# Surrogate-model predictions for materials that may not exist (not first-principles results)

According to ML-r2SCAN, Mn₅Cr₃Ge₂Pt₅Au₅ in P-4m2 has a formation energy of -0.38 eV atom⁻¹.

At the ML-r2SCAN level, PbSr₄O₅ in Pc shows a high-frequency dielectric constant of 4.19.

At the ML-r²SCAN+rVV10 level, AgMg₂NaRb₂Cl₈ in Pnma shows an electron band mass of 0.46 m_0.

At the ML-r²SCAN with HSE06 band edges level, a P atom occupying a Si lattice site in FeSi₂ in Cmce (remark: further charges may be stable) shows a transition level ε(0/−1) measured from the VBM of 1.48 eV.

At the ML-r²SCAN+rVV10 level, Ca11PbN9 in Iba2 shows a formation energy of -0.92 eV atom⁻¹.

According to ML-r²SCAN+rVV10, 1L HfS₂ on a Mg(10-10) electrode has an unrelaxed work of separation W_sep of 0.83 J/m2.

At the ML-r²SCAN and r²SCAN+rVV10 level, KSnP in P63mc shows a low-frequency dielectric constant of 10.6.

According to ML-r²SCAN+rVV10, CsGe₂Br₅ in P1 has a hole effective mass m_h* of 0.58 m_0.

According to ML-r2SCAN, In4B39N32 in P-3m1 has a predicted band gap of 0.00 eV.

At the ML-HSE06 + SOC level, the interface of AlₓGa₁₋ₓAs (x = 0.75) with CdS grown on GaAs(001) (remark: this method failed a lab check) shows a VBO (first layer relative to the second layer) of 1.07 eV.

According to ML-r²SCAN+rVV10 with HSE06 band edges, AlSb(110)/Pd₃P₂S₈(0001) has a VBO (film relative to the substrate) of 1.83 eV.

According to ML-HSE06, C₁₆H₁₃FN₂O₂ in P-1 has a predicted band gap of 3.52 eV.